Machine-learning estimates, not calculations

monoclinic HfO₂, vacancy-assisted diffusion of substitutional Ni on Hf sites, doubly positive
functional: ML-HSE
migration barrier: 3.56 eV

α-Al₂O₃ (space group R3̄c, rhombohedral), Te–Ni complex (Te_O–Niᵢ)
functional: surrogate HSE
Eb (neutral defects, positive = bound): 0.63 eV

3C-SiC, vacancy-assisted diffusion of substitutional Ru on Si sites, doubly positive
functional: ML-predicted HSE
migration barrier: 6.57 eV